Estimated by a model fitted to DFT

1. corundum (aluminium oxide), complex of vanadium in an interstitial position and a boron-on-aluminum substitution: ML-predicted HSE06 hybrid DFT binding energy (positive if they attract) (B_Al(0) + vanadium_i(+1) → B_Al–vanadium_i(+1)) 1.46 eV
2. polar orthorhombic HfO2, N at a site normally held by O paired with the O monovacancy at nearest-neighbour distance: ML-predicted HSE06 (remark: shallow levels aren't counted) ε(+5/+3) − E_V 1.3 eV
3. 4H-SiC, O_C-Cr_i complex: estimated HSE06 complex binding energy, O_C(0) + Cr_i(0) → O_C–Cr_i(0) 1.84 eV
4. β-Ga2O3, P_O substitutional defect next to the Ti_Ga substitutional defect: ML-estimated HSE06 complex binding energy for total charge +4 -0.96 eV
5. α-quartz SiO2, nearest-neighbour pair of the Li_i defect and the Re-on-Si substitution: ML-estimated HSE06 binding energy (positive if they attract) (Re_Si(-1) + Li_i(+1) → Re_Si–Li_i(0)) 1.98 eV
6. bulk hexagonal BN, single Mg atom replacing B and a vacancy on the N sublattice side by side: ML-predicted HSE06 binding energy of the 0 complex 4.5 eV
7. rutile germanium oxide, migration of the vanadium interstitial, charge state 0: estimated HSE06 migration barrier 0.77 eV
8. monoclinic ZrO2 [P21/c], N_O-K_i complex: surrogate HSE06 (remark: shallow levels aren't counted) thermodynamic charge transition level (+6/+5) from the valence band 0.81 eV
9. diamond cubic Si [Fd-3m], complex of interstitial Fe and an extra, interstitial H atom: surrogate HSE06 binding energy (positive if they attract) (Fe_i(0) + H_i(+1) → Fe_i–H_i(+1)) 0.71 eV
10. wurtzite GaN, substitutional B on the Ga site with the Ag-on-Ga substitution as its nearest neighbour: ML-estimated HSE06 binding energy of the -2 complex 0.35 eV